Approximate values: calculated results with some random noise added.

Method: approximate HSE06; property: metastable (-/0) thermodynamic transition level above the valence band edge; structure: N_{O}–V_{O} in alpha-stannous oxide (P4/nmm); value: 0.9 eV.
The approximate r2SCAN prediction for the metastable (2-/-) thermodynamic transition level above the valence band edge of Ge_{Si}–Oᵢ in 4H-silicon carbide (P6₃mc) is 1.01 eV.
Here the metastable (2-/-) thermodynamic transition level above the valence band edge for F_{O}–N_{O} in HfO₂ (hafnia) (Pca2₁) is given by approximate r2SCAN as about 4.53 eV.
According to approximate r2SCAN, the metastable (+/2+) thermodynamic transition level above the valence band edge for N_{O}–Si_{Hf} in ordered Hf₀.₅Zr₀.₅O₂ (Pc, alloy in an ordered configuration) equals 1.97 eV.
The metastable (0/+) thermodynamic transition level above the valence band edge obtained with approximate r2SCAN for C_{O}–C_{O} in ordered Hf₀.₅Zr₀.₅O₂ (Pc, alloy in an ordered configuration) (remark: a level of C_O–C_O may be missing) is 3.24 eV.
Based on approximate r2SCAN, the metastable (+/2+) thermodynamic transition level above the valence band edge for C on O's site next to F on O's site in HfZrO4 (Pc, an ordered alloy) is estimated at about 2.40 eV.
